{"compound": "tetragonal PuLa₂S₄Te", "space_group": "#123", "method": "ML-HSE06 hybrid DFT", "predicted VBM–CBM gap [eV]": 0.53}